| Crystal | Space group | Theory | Resistivity at 300 K [μΩ cm] |
|---|---|---|---|
| La₃OSi₂ | I4̄, no. 82 | ML-r²SCAN | 202 |
| FePd₄V | P4/mmm, no. 123 | ML-PBEsol | 12.2 |
| Ba₆InZn | I4/mmm, no. 139 | ML-r²SCAN | 82 |
| AgLa₂RhZn₃ | C2/m, no. 12 | ML-PBEsol with spin–orbit coupling | 68 |
| Co2CrPd | Fm-3m | ML-PBEsol | 18.6 |
| Li2Mg | P63/mmc | ML-r²SCAN | 11.1 |
| Ti15Tc6As3C16 | P63/mmc | ML-r²SCAN | 110 |
| CrH₂Ta₂ | I4/mmm, no. 139 | ML-r²SCAN | 17.7 |
| Cs2Al7 | P-3m1 | ML-r²SCAN | 42.9 |
| B₁₆Mn₄Sc₃Ti | P6/mmm, no. 191 | ML-r²SCAN | 21.6 |
| GePt | Pnma, no. 62 | ML-r²SCAN | 22.3 |
| CGaSc₃ | Cmcm, no. 63 | ML-r²SCAN | 74 |
| CInTi₂ MAX phase | - | ML-r²SCAN | 11.5 |
| Fe₃Ni₂W | P4/mmm, no. 123 | ML-r²SCAN | 20.5 |
| Mg3In18Ga7 | P4/mmm | ML-PBEsol | 27.5 |
| TmFeGe | Pnma | ML-r²SCAN | 106 |